ML estimates:

ML-r2SCAN predicts that In20Y3CeAs16 (space group P-1) has a plasma frequency of 1.17 eV.

ML-r²SCAN+rVV10 predicts that Ga2BiBa4 (space group I-42d) has a plasma frequency of 1.37 eV.

an ML model of the bands' velocities (r²SCAN, with PBEsol's spin-orbit correction) predicts that Ge3C3Sb2 (space group P3) has an unscreened plasma frequency ωp from the r²SCAN functional of 2.80 eV.

ML-r2SCAN predicts that Ni12Ba2Si7 (space group P-6) has a plasma frequency of 2.66 eV.

ML-r2SCAN predicts that PtBeY2 (space group P4/mmm) has a plasma frequency of 4.66 eV.

ML-r²SCAN+rVV10 predicts that BaCa4PrPt2 (space group P4/mnc) has a plasma frequency of 2.04 eV.

ML-r2SCAN gives Ta2V2Fe5Ni6Pt6 (space group Pbcm) a plasma frequency of 2.62 eV.

ML-r²SCAN+rVV10 gives La4AsNC2 (space group P2/m) a plasma frequency of 1.97 eV.

ML-r2SCAN predicts that Y9Si7PdAu2 (space group R3m) has a plasma frequency of 1.94 eV.

ML-r2SCAN predicts that Ru2GeO6 (space group P321) has a plasma frequency of 0.87 eV.

ML-r2SCAN gives Y5Si4 (space group P2_1/c) a plasma frequency of 1.66 eV.

ML-r2SCAN gives Ru5ScFe6 (space group Immm) a plasma frequency of 3.40 eV.

ML-r2SCAN gives Sr3Zn2Ga2 (space group C2/m) a plasma frequency of 3.16 eV.

ML-r2SCAN gives SrAl4Zn2Cr4 (space group F-43m) a plasma frequency of 1.57 eV.

ML-r2SCAN predicts that AgCu3Sc4 (space group Pmmm) has a plasma frequency of 5.05 eV.

ML-r²SCAN+rVV10 predicts that Bi3Pd4CaMg2 (space group P-4m2) has a plasma frequency of 3.78 eV.